Estimated by a model fitted to DFT

As(0001) [R$\bar{3}$m]/Ru(10$\bar{1}$0) [P6$_{3}$/mmc]
functional: ML-predicted r2SCAN+rVV10
work of separation: 2.65 J/m²

Pm-3m LuMg(110) on R-3m GaGeTe(0001)
functional: ML-predicted r2SCAN+rVV10
remark: this method failed a lab check: work of separation
work of separation: 0.99 J/m²

MoP(10$\bar{1}$1) [P$\bar{6}$m2]/SrCaSi(101) [Pnma]
functional: ML-predicted r2SCAN+rVV10
remark: this method failed a lab check: work of separation
work of separation: 2.01 J/m²

K(100) [Im$\bar{3}$m]/HfZrO$_{4}$(101) [P$\bar{1}$] [baddeleyite (-101)]
functional: ML-predicted r2SCAN+rVV10
remark: this method failed a lab check: work of separation
work of separation: 0.72 J/m²

VB(111) [Cmcm]/BeO(10$\bar{1}$0) [P6$_{3}$mc]
functional: ML-predicted r2SCAN+rVV10
remark: this method failed a lab check: work of separation
work of separation: 0.95 J/m²

Ti$_{6}$Ge$_{5}$(110) [Ibam]/MnIr(101) [P4/mmm]
functional: ML-predicted r2SCAN+rVV10
work of separation: 3.78 J/m²

SiC$_{2}$N$_{4}$(110) [Pn$\bar{3}$m]/LaAlO$_{3}$(110) [Pm$\bar{3}$m]
functional: ML-predicted r2SCAN+rVV10
work of separation: 1.18 J/m²

K$_{2}$PtS$_{2}$(011) [Immm]/HfO$_{2}$(001) [P4$_{2}$/nmc]
functional: ML-predicted r2SCAN+rVV10
work of separation: 0.48 J/m²